Estimated by a model fitted to DFT

crystal & system & theory & result \\
\hline
diamond & S_C-Cu_i pair & ML-predicted HSE06 & binding energy with pair and constituents neutral 2.43 eV \\
silicon & single Se atom replacing Si in the first coordination shell of an extra Cr atom between lattice sites & surrogate HSE06 & energy lowering upon pairing, Se_Si(0) + Cr_i(0) → Se_Si–Cr_i(0) 0.98 eV \\